# Approximate values from a learned model for materials that may not exist (not calculations)

Q: What does ML-r²SCAN give for neutral V_N in La5 N1 Sn3 (space group P6₃/mcm) (N-rich)?
A: The formation enthalpy is 3.03 eV.